Surrogate-model predictions

α-quartz SiO2 (space group P3221), V_Si–Cd_Si complex by ML-estimated HSE06 → Eb ((Cd_Si–V_Si)[-6] from Cd_Si[-2] + V_Si[-4], energy released on pairing) -2.51 eV